Machine-learning estimates, not calculations

Crystal  Symmetry  System  Theory  Result
InGaAs2  P-4m2  Ba in interstitial configuration in charge state +2, ordered zinc-blende  ML-estimated r2SCAN  migration enthalpy 1.26 eV
ZrO2  -  interstitial W atom with charge +2, tetragonal  ML-estimated r2SCAN  migration barrier 2.22 eV
Al2O3  C2/m  +3 state of Sb on interstitial sites, θ-phase  ML-r2SCAN  migration barrier 1.36 eV
fluorite-type NiSi2  -  vacancy-mediated Cd_Si (V_Si partner)  ML-r2SCAN  activation energy for migration 1.93 eV
ZnTe  F-43m  Zn-site Sc with an adjacent Zn vacancy [-1], zinc-blende  estimated r2SCAN  migration barrier 1.35 eV
wurtzite AlN  -  Si_N-V_N pair with charge +2  ML-predicted r2SCAN  migration barrier 3.57 eV
Y3Al5O12  -  +2 state of diffusing S interstitials, garnet  ML-predicted r2SCAN  diffusion barrier 1.46 eV
orthorhombic YF3  -  As_i in the +5 charge state  ML-predicted r2SCAN  migration enthalpy 2.34 eV
CaF2  -  Pt on interstitial sites in the +1 charge state, fluorite-type  estimated r2SCAN  migration energy 1.64 eV
AlAs  F-43m  F on the As site paired with a As vacancy in charge state -1, zinc-blende  ML-estimated r2SCAN  energy barrier for diffusion (excluding formation) 2.57 eV
Si2N2O  Cmc21  +1 state of the F interstitial, orthorhombic  ML-predicted r2SCAN  hopping barrier for long-range diffusion 1.42 eV
SiGe  F-43m  S(i) in charge state -2, ordered zinc-blende  ML-estimated r2SCAN  migration barrier 1.28 eV
WS2  P63/mmc  mobile interstitial Be in the +2 charge state, bulk 2H  ML-predicted r2SCAN  migration barrier 0.59 eV
cuprite Cu2O  -  Co_int(0)  estimated r2SCAN  migration barrier 0.56 eV
CdTe  F-43m  Co(i), q = -1, zinc-blende  ML-estimated r2SCAN  long-range migration barrier 0.61 eV
Pt  Fm-3m  H(Pt) diffusing via V(Pt), fcc  surrogate r2SCAN  long-range migration barrier 0.49 eV